1. BL CrI3: ML-r2SCAN+rVV10 (remark: this method failed a lab check) energy per unit area required to separate the layers 0.212 J/m^2